| Crystal | Symmetry | Case | Method | Remark | Result |
|---|---|---|---|---|---|
| ordered SrSe₀.₂₅S₀.₇₅ | Pmn2₁ | V(S) defect, growth conditions most conducive to defect formation | ML-r2SCAN+rVV10 with HSE06 band edges | further charges may be stable | formation energy (E_F = E_g/2) -0.47 eV |
| ZrHf₃N₃(110) surface | I4̄3m | - | ML-DFT-r2SCAN | - | E_ads(F) from r2SCAN -3.17 eV |
| MnLi₂Cl₅ | Cm | evaluated at temperature T = 300 K | ML-r2SCAN+U+rVV10 | - | lattice thermal conductivity without isotope scattering 1.48 W/(m·K) |
| VBa₂Si₃Se₃O₄ | Immm | - | ML-DFT-r2SCAN | - | electron effective mass 0.82 m0 |
| LiKSO₄ | P31c | - | ML-PBE0 | - | low-frequency dielectric constant 5.54 |
| SiBOxNy glass (Si:B = 94:6, O:N = 7:93) | - | - | ML-r2SCAN+rVV10 | a learned potential made the glass | mass density ρ_m 2.99 g/cm3 |
| TaZnN₂ | Pmma | - | ML-DFT-r2SCAN | - | elastic shear modulus 93 GPa |
| Ag(111) bonded to rhenium diboride-type ReB₂(101̄0) | - | - | ML-r2SCAN+rVV10 | this method failed a lab check | ideal work of separation (W_sep) 2.74 J m-2 |
| PtCoO2 on diamond(111) | - | - | ML-r2SCAN with HSE06 band edges | this method failed a lab check | barrier height Φ_Bn 3.80 eV |
| Al₀.₂₅In₀.₇₅P/Hg₀.₂₅Mg₀.₇₅S₀.₈₇₅Te₀.₁₂₅, strained to In₀.₂₅Ga₀.₇₅As (001) | - | - | ML-HSE06 + SOC | this method failed a lab check | CBO (Hg₀.₂₅Mg₀.₇₅S₀.₈₇₅Te₀.₁₂₅ relative to In₀.₇₅Al₀.₂₅P) -0.35 eV |
| AgIn3P2Se2 | P-4m2 | Gd on Ag's site | ML-DFT-HSE06 | further charges may be stable; 4f levels left out | charge-state transition level (0/1+) referenced to the VBM 0.94 eV |
| Hf₂Y₂B₂C(100) surface | I4/m | - | ML-DFT-r2SCAN | - | work function φ 3.24 eV |
| Ir2Ni | P-3m1 | (01-13) surface | ML-DFT-r2SCAN | - | work function φ 5.23 eV |
| PbTiO3/K0.5Na0.5TaO3 on GdScO3(001) | - | - | an ML model of a dielectric-dependent hybrid + SOC | this method failed a lab check | VBO (PbTiO₃ relative to K₀.₅Na₀.₅TaO₃) 1.22 eV |
| largely disordered Tl3Ir on amorphous Al2O3 with 4.5 O/nm² between them | - | - | ML-DFT-r2SCAN | a learned potential made the glass; this method failed a lab check | EWF 4.81 eV |
| CdAl₂Ti₂Y₂B₁₁ | P2/m | - | ML-DFT-r2SCAN | - | plasma energy ħω_p (r2SCAN) 3.40 eV |
| ScMg₂Zr(210) surface | F4̄3m | - | ML-DFT-PBEsol | - | work function φ 3.57 eV |
| B₃₅Co₄₁Fe₂₄ glass | - | - | ML-DFT-r2SCAN | a learned potential made the glass | mass density ρ_m 7.59 g/cm3 |
| RhIn₈Mn₂ | C2/m | - | ML-DFT-r2SCAN | - | E_f -0.10 eV atom⁻¹ |
| HfIrGa | Pnma | - | ML-DFT-r2SCAN | - | E_f -0.88 eV atom⁻¹ |
| BeSb2 | I4122 | (101) surface, from the bulk band edges | ML-DFT-HSE06 | - | ionisation energy 4.80 eV |
| PdCa₂Ge₃ | P6/mmm | - | ML-DFT-r2SCAN | - | K_0 67 GPa |
| Na2La2TeO6 | C2/m | - | ML-DFT-r2SCAN | - | predicted VBM–CBM gap 2.74 eV |
| 3C-SiC(110) contacted by ZrGa₂ | - | - | ML-DFT-r2SCAN | - | interfacial energy 2.29 J m-2 |
| VNdO₄ | I4₁/a | Oᵢ defect, growth conditions most conducive to defect formation | ML-r2SCAN with HSE06 band edges | further charges may be stable | formation energy (E_F = E_g/2) 2.72 eV |
| Sb₃₉Te₆₁ glass | - | - | ML-r2SCAN+D3 | a learned potential made the glass | formation energy per atom (ΔE_f) 0.00 eV atom⁻¹ |
| Pd₃ZnMg₄Se₃S₂ | P2₁/c | - | ML-DFT-r2SCAN | - | predicted VBM–CBM gap 0.00 eV |
| Ca5P2Te2 | Cmce | - | ML-G0W0 with spin-orbit coupling | - | predicted VBM–CBM gap 2.36 eV |
| amorphous Si55Zr33Ti12 oxide | - | - | ML-r2SCAN+rVV10 | a learned potential made the glass | formation energy per atom (E_form) -3.21 eV atom⁻¹ |
| trigonal Pd₃P₂S₈(0001)/GaSe(0001) [P6̄m2] interface | - | - | ML-r2SCAN+rVV10 with HSE06 band edges | - | VBO (Pd₃P₂S₈ relative to GaSe) -1.63 eV |
| Re₃Ti on a-HfO₂ | - | - | ML-DFT-r2SCAN | a learned potential made the glass | ideal work of separation with unrelaxed surfaces 3.39 J m-2 |
| ZnAl₂Rh₂(001) surface | I4/mmm | - | an ML model of the study of adsorption in HSE06+D4 (starting from r2SCAN's structures) | - | adsorption energy ΔE_H calculated with HSE06+D4 -0.40 eV |